ML-r2SCAN predicts that tetragonal In4Mg3N12Sb2Ti3 (I-4m2, no. 119) (remark: without LO-TO splitting) has a top zone-centre optical mode of 722 1/cm.
ML-HSEsol gives In3AlP4 (I-42m) (remark: without LO-TO splitting) a top zone-centre optical mode of 414 1/cm.
ML-r2SCANh gives CaBiVO5 (Pbca) (remark: without LO-TO splitting) a top zone-centre optical mode of 931 1/cm.
ML-r2SCAN+rVV10 predicts that trigonal Ge8S12Sn (P312, no. 149) (remark: without LO-TO splitting) has a top zone-centre optical mode of 385 1/cm.
ML-r2SCAN0 gives cubic Cs2Te (Fm-3m, no. 225) (remark: without LO-TO splitting) a top zone-centre optical mode of 105 1/cm.
ML-r2SCAN+rVV10 gives CaY2Po4 (Cmcm) (remark: without LO-TO splitting) a top zone-centre optical mode of 194 1/cm.
ML-r2SCAN predicts that CuMgGaSe3 (Cm) (remark: without LO-TO splitting) has a top zone-centre optical mode of 314 1/cm.
ML-r2SCAN gives monoclinic Ba2K3O6Pa (C2/m, no. 12) (remark: without LO-TO splitting) a top zone-centre optical mode of 544 1/cm.
ML-r2SCAN gives orthorhombic Bi2OsPd3S3Se (Immm, no. 71) (remark: without LO-TO splitting) a top zone-centre optical mode of 380 1/cm.
ML-r2SCAN gives Ag2NiGe2O6 (C2221) (remark: without LO-TO splitting) a top zone-centre optical mode of 835 1/cm.
ML-r2SCAN gives trigonal CaO6RhTe (P-31c, no. 163) (remark: without LO-TO splitting) a top zone-centre optical mode of 696 1/cm.
ML-r2SCAN+U predicts that triclinic AlFe4O28Si9TiTl (P-1, no. 2) (remark: without LO-TO splitting) has a top zone-centre optical mode of 1193 1/cm.
ML-r2SCAN+rVV10 predicts that monoclinic C4CaF12N2O8S4 (P21/c, no. 14) (remark: without LO-TO splitting) has a top zone-centre optical mode of 1454 1/cm.
ML-r2SCAN gives monoclinic O7Sr2V2 (C2/m, no. 12) (remark: without LO-TO splitting) a top zone-centre optical mode of 939 1/cm.
ML-r2SCAN+rVV10 predicts that cubic Cs2O (Fm-3m, no. 225) (remark: without LO-TO splitting) has a top zone-centre optical mode of 194 1/cm.
ML-r2SCAN+rVV10 predicts that monoclinic SeSr5Te4 (C2/m, no. 12) (remark: without LO-TO splitting) has a top zone-centre optical mode of 156 1/cm.
ML-r2SCAN+U gives cubic Ba4NaO12U3 (Im-3m, no. 229) (remark: without LO-TO splitting) a top zone-centre optical mode of 715 1/cm.
ML-r2SCAN+rVV10 gives orthorhombic NaPaPtS3 (Cmcm, no. 63) (remark: without LO-TO splitting) a top zone-centre optical mode of 353 1/cm.
ML-r2SCAN+rVV10 gives monoclinic AsGe2P (C2/m, no. 12) (remark: without LO-TO splitting) a top zone-centre optical mode of 368 1/cm.
ML-r2SCAN+U gives monoclinic Bi2Fe2O5 (P21, no. 4) (remark: without LO-TO splitting) a top zone-centre optical mode of 596 1/cm.
ML-r2SCAN+rVV10 predicts that monoclinic CuHgSe (P21/m, no. 11) (remark: without LO-TO splitting) has a top zone-centre optical mode of 214 1/cm.
ML-r2SCAN+rVV10 gives tetragonal S5Zr (P-421c, no. 114) (remark: without LO-TO splitting) a top zone-centre optical mode of 524 1/cm.
ML-r2SCAN predicts that rhombohedral Ba2CeO6Po (R-3, no. 148) (remark: without LO-TO splitting) has a top zone-centre optical mode of 656 1/cm.
ML-r2SCAN predicts that monoclinic AcAs6Ba27SbSe21 (P2, no. 3) (remark: without LO-TO splitting) has a top zone-centre optical mode of 168 1/cm.
ML-r2SCAN+rVV10 predicts that orthorhombic AuCl6GaRb2 (Pnnm, no. 58) (remark: without LO-TO splitting) has a top zone-centre optical mode of 378 1/cm.
ML-r2SCAN+U predicts that tetragonal Mg3MnO7Sn (I4/mmm, no. 139) (remark: without LO-TO splitting) has a top zone-centre optical mode of 741 1/cm.
ML-HSE06 gives tetragonal Ba8HfO24Sn7 (I4mm, no. 107) (remark: without LO-TO splitting) a top zone-centre optical mode of 779 1/cm.
ML-r2SCAN predicts that rhombohedral Ca6P2Se3 (R-3c, no. 167) (remark: without LO-TO splitting) has a top zone-centre optical mode of 318 1/cm.
ML-r2SCAN predicts that rhombohedral ILiMg2O6 (R3, no. 146) (remark: without LO-TO splitting) has a top zone-centre optical mode of 736 1/cm.
ML-r2SCAN gives orthorhombic Hf5KNbO18Sr5 (Pmmm, no. 47) (remark: without LO-TO splitting) a top zone-centre optical mode of 855 1/cm.
ML-r2SCAN gives monoclinic Cl2KO6Tl (C2/c, no. 15) (remark: without LO-TO splitting) a top zone-centre optical mode of 1070 1/cm.
ML-r2SCAN predicts that monoclinic Ge6O45Ti9Y10 (P21/m, no. 11) (remark: without LO-TO splitting) has a top zone-centre optical mode of 887 1/cm.